Estimated by a model fitted to DFT

- 4H-SiC, S on the C site paired with S on the C site (S_C–S_C): ML-HSE06 binding energy of the complex for neutral defects (> 0 is attractive) 0.27 eV
- quartz (SiO2) [P3221], Hf on the Si site paired with B on the Si site (Hf_Si–B_Si): estimated HSE06 binding energy of the complex for Fermi energy at the conduction band edge (> 0 is attractive) 0.3 eV
- beta-Ga2O3 [C2/m], Ca on Ga's site next to interstitial C: ML-HSE06 binding energy of the complex for Ca_Ga× + C_i•• ⇌ (Ca_Ga–C_i)•• (> 0 is attractive) 0.65 eV
- 2H-MoS2 [P63/mmc], Cl interstitial paired with Mn on the Mo site (Cl_i–Mn_Mo): surrogate HSE06 binding energy of the complex for neutral defects (> 0 is attractive) 1.07 eV